These calculated values have been blurred a little, so none is exact.

With approximate r²SCAN, the ideal work of separation with unrelaxed surfaces for crystalline NbTc deposited on ZrO2, with 2 interfacial O atoms per nm² (remark: a learned potential made the glass) is 3.68 J/m^2.
For the energy difference ΔE (Ga site in the 2nd Al0.25Ga0.75As atomic plane minus main interfacial site) for Al- or Ga-site Sc at the Al0.25Ga0.75As-on-GaAs(001) interface (sheet concentration of 1.56×10¹⁴ atoms/cm²), the approximate r²SCAN value is about 0.01 eV.
Next is the P_C-V_Si associate in 4H-SiC (P63mc) (remark: P_C–v_Si can rearrange into a lower defect; v_Si(-4) may not be converged; v_Si can rearrange into a lower defect), where approximate HSE06 puts the pair binding energy (isolated defects minus complex) for Fermi level at the conduction band minimum at about 4.35 eV.
The approximate HSE06+SOC valence band offset of In0.3125Al0.6875As with respect to In0.6875Al0.3125P for In0.3125Al0.6875As/In0.6875Al0.3125P on InP(001) is about 0.14 eV.
For a system consisting of B on Ga's site next to interstitial Be in wurtzite GaN (P63mc), the approximate r²SCAN metastable (1+/0) level relative to the valence band maximum is 2.13 eV.
Evaluating the ideal work of separation with unrelaxed surfaces for crystalline Ti3Mg deposited on HfO2, with 2 interfacial O atoms per nm² (remark: a learned potential made the glass) with approximate r²SCAN gives 4.05 J/m^2.
Checked the approximate r²SCAN change in the band offsets of Al0.25Ga0.75N relative to GaN for Sb in place of N at the interface of Al0.25Ga0.75N on GaN(0001) (0.71×10¹⁴ per cm²) and got about -0.1 eV.
Going by approximate r²SCAN, the pair binding energy (isolated defects minus complex) for V_Ge^{1-} + H_i^{1+} → (V_Ge–H_i)^{0} for the V_Ge-H_i associate in diamond-cubic Ge (Fd-3m) should be about 1.59 eV.
If approximate HSE06+SOC is used for In0.0625Al0.9375P/In0.25Ga0.75P on In0.25Ga0.75P(001), the resulting valence band offset of In0.0625Al0.9375P with respect to In0.25Ga0.75P is -0.38 eV.
For the In-doped a-Ti0.50(Si,Ge)0.50/Si0.5Ge0.5 contact (sample 9, dopant on Ge site 4 in plane 3, with 2 Ge and 2 Si neighbors), the E_seg (bulk → site) at the approximate r²SCAN (Ansatz, unrelaxed, spin orbit: False) level of theory is -0.96 eV.
The hole Schottky barrier obtained with approximate r²SCAN with HSE06 band edges for the YIn/ZnO (0001) contact (remark: this method failed its lab check) is about 1.95 eV.
At the approximate r²SCAN (VASP, relaxed, spin orbit: False) level, the E_seg (bulk → site) for In in a void of the film (site 1, with 3 Ti and 6 Si as neighbours) at a contact of amorphous Ti0.50Si0.50 on Si, sample 11 is about -1.63 eV.
For reference, the approximate HSE06 pair binding energy (isolated defects minus complex) for neutral defects for the Ga_Cd-Ga_Cd associate in zinc-blende CdTe (F-43m) is about -0.1 eV.
For the electron Schottky barrier of ZrSiSe/monolayer HfSe2 (remark: this method failed a lab check: a barrier's change between two contacts, against spectra), approximate r²SCAN+rVV10 with HSE06 band edges yields 0.58 eV.
Checked the approximate r²SCAN E(solute at interface) − E(solute in bulk GaAs) for Al- or Ga-site B at the Al0.5Ga0.5As-on-GaAs(001) interface (sheet concentration of 1.56×10¹⁴ atoms/cm²) and got -0.1 eV.
The pair binding energy (isolated defects minus complex) for S_Si^{0} + Cl_i^{0} → (S_Si–Cl_i)^{0} that approximate HSE06 assigns to S on Si's site next to interstitial Cl in diamond cubic Si (Fd-3m) is 2.1 eV.
